Values estimated by a neural network for possibly hypothetical materials (not simulated directly):

IrSi(010) (Pnma) on a SrAl₄O₇(110) (C2/c) substrate was studied in ML-r²SCAN+rVV10 (remark: this method failed a lab check), where its ideal work of separation (W_sep) equals 1.91 J/m². Within ML-r²SCAN+rVV10, Cu(111) (Fm-3m) on a Cu₂CdGeTe₄(001) (I-42m) substrate (remark: this method failed a lab check) is found to have an ideal work of separation (W_sep) of 1.29 J/m². Within ML-r²SCAN+rVV10, LaNi₂(111) (Fd-3m) on a CaAl₄O₇(110) (C2/c) substrate (remark: this method failed a lab check) is found to have an ideal work of separation (W_sep) of 2.18 J/m². TiC(100) (Fm-3m) on a Ba₂Nb₅O₉(001) (P4/mmm) substrate was studied in ML-r²SCAN+rVV10 (remark: this method failed a lab check), where its ideal work of separation (W_sep) equals 1.96 J/m². MoO₂(100) (P4₂/mnm) on a MgF₂(110) (P4₂/mnm) substrate was studied in ML-r²SCAN+rVV10 (remark: this method failed a lab check), where its ideal work of separation (W_sep) equals 1.11 J/m². Y₃Ge₅(010) (Fdd2) on an YOF(0001) (R-3m) substrate was studied in ML-r²SCAN+rVV10 (remark: this method failed a lab check), where its ideal work of separation (W_sep) equals 0.61 J/m². Ag₂SiS₃(001) (P2₁/c) on a PtS(110) (P4₂/mmc) substrate was studied in ML-r²SCAN+rVV10 (remark: this method failed a lab check), where its ideal work of separation (W_sep) equals 0.84 J/m². Within ML-r²SCAN+rVV10, Pd₃Te₂(110) (Cmcm) on a Ca₂SnO₄(010) (Pbam) substrate, fit 4 (remark: this method failed a lab check) is found to have an ideal work of separation (W_sep) of 1.14 J/m². Within ML-r²SCAN+rVV10, Fd-3m LiZn(111) on P21/m ZrS3(001) (remark: this method failed a lab check) is found to have an ideal work of separation (W_sep) of 1.19 J/m². Zn(0001) (P6₃/mmc) on a RbCl(100) (Fm-3m) substrate was studied in ML-r²SCAN+rVV10 (remark: this method failed a lab check), where its ideal work of separation (W_sep) equals 0.29 J/m². KLuS₂(0001) (R-3m) on a CuGaS₂(103) (I-42d) substrate, fit 2 was studied in ML-r²SCAN+rVV10 (remark: this method failed a lab check), where its ideal work of separation (W_sep) equals 0.38 J/m². Cu₂ZnGeS₄(110) (I-42m) on a La₂O₂Se(0001) (P-3m1) substrate was studied in ML-r²SCAN+rVV10 (remark: this method failed a lab check), where its ideal work of separation (W_sep) equals 0.72 J/m². Within ML-r²SCAN+rVV10, P4/mmm CoPt(001) on P42/mnm GeO2(100) (remark: this method failed a lab check) is found to have an ideal work of separation (W_sep) of 1.96 J/m². Within ML-r²SCAN+rVV10, Pt(111) (Fm-3m) on a Sr₃GaN₃(10-11) (P6₃/m) substrate (remark: this method failed a lab check) is found to have an ideal work of separation (W_sep) of 2.21 J/m². SrF₂(111) (Fm-3m) on a Nb₂GaC(0001) (P6₃/mmc) substrate was studied in ML-r²SCAN+rVV10 (remark: this method failed a lab check), where its ideal work of separation (W_sep) equals 1.11 J/m². Within ML-r²SCAN+rVV10, MgBr₂(0001) (P-3m1) on a NaInS₂(10-11) (R-3m) substrate (remark: this method failed a lab check) is found to have an ideal work of separation (W_sep) of 0.16 J/m².